Rough figures, taken from calculations and perturbed at random.

Approximate r²SCAN predicts the highest TS energy among impurity hops for v_Ca-mediated Sc_Ca diffusion in fluorite-type CaF2 (q=-1) to be about 2.2 eV.
The approximate r²SCAN number for the migration barrier in all three dimensions of Si migration by the interstitial mechanism in ZnSe (F-43m, zinc-blende, charge +2) is 0.9 eV.
The approximate HSE06 result for the E_seg (from bulk Ge) of the Cu interstitial at the interface between Ge and the Si(111) substrate (incorporated dose: 1.95x10^14 at/cm2) (remark: another sort of site lies lower) is -0.43 eV.
The approximate HSE06 prediction for the metastable transition level ε(5+/6+) measured down from the CBM of a nearest-neighbor Sr_La–N_O pair in A-La2O3 (remark: N_O–Sr_La(+6) may not be converged) is 4.9 eV.
Method: approximate r2SCAN+rVV10 with HSE06 band edges; property: φBp; structure: Cmcm Hf3AlN(010) on I4/mmm Ca4As2O(001) (remark: this method failed a lab check: a barrier's change between two metals on one substrate); value: 1.40 eV.
Within the approximate HSE06 approximation, the binding energy of the complex (Mo_In (q = +2) + N_O (q = 0) ⇌ (Mo_In–N_O) (q = +2), positive = bound) for a nearest-neighbor N_O–Mo_In pair in cubic In2O3 takes the value about 2.1 eV.
The approximate r2SCAN+rVV10 with HSE06 band edges result for the valence band offset ΔEv (positive if lower in ZrSe2) of ZrSe2 on Mo0.75W0.25Se2 (remark: this method failed a lab check: barrier for holes) is 0.2 eV.
As for the Al0.5625Ga0.4375As0.8125P0.1875/AlSb0.1875P0.8125 interface on GaAs(001), the conduction band offset ΔEc (positive if lower in Al0.5625Ga0.4375As0.8125P0.1875) with approximate HSE06 + spin-orbit coupling comes out at -0.5 eV.
The approximate r2SCAN+rVV10 with HSE06 band edges value of the φBn for LiGa(110)/Mg3P2(110) (remark: this method failed a lab check: a barrier's change between two metals on one substrate) is about -0.2 eV.
Turning to Ta2N(0001) on top of Sc2O2S(0001) (remark: this method failed a lab check: work of separation), the approximate r2SCAN+rVV10 work of separation (WoS) amounts to about 2.02 J/m².
The approximate r2SCAN+rVV10 with HSE06 band edges result for the φBn of single-layer PdSe2 supported on Au(100) (remark: this method failed a lab check: a barrier's change between two contacts, against spectra) is about 0.7 eV.
With exchange and correlation described by approximate HSE06, the binding energy of the complex (n-type limit, EF = Ec, positive = bound) for a nearest-neighbor Sc_Zr–Hf_Zr pair in monoclinic ZrO2 is about -0.2 eV.
The approximate HSE06 prediction for the metastable transition level ε(+/2+) measured down from the CBM of a vacancy of In next to a vacancy of O in bixbyite In2O3 (Ia-3) (remark: the host may rearrange around v_In–v_O(+2)) is about 0.18 eV.
The approximate r²SCAN number for the highest TS energy among impurity hops of v_Ta-mediated Mn_Ta diffusion in WC-type TaN is 2.03 eV.
When La2Si2O7(011) grown on MgS(100) is treated with approximate r2SCAN+rVV10 with HSE06 band edges, the conduction band offset ΔEc (positive if lower in MgS) is 2.08 eV.
For Be in place of Al, Ga or In at the interface of In0.5Al0.5P on In0.5Ga0.5P(001) (1.55×10¹⁴ per cm²), the dopant energy at the interface relative to that in bulk In0.5Al0.5P expected from approximate r²SCAN is about -0.2 eV.
We report the approximate r²SCAN E_seg (from bulk Ge) for O as an interstitial at the interface of Ge on Si(111) (1.95×10¹⁴ per cm²) as -1.4 eV.
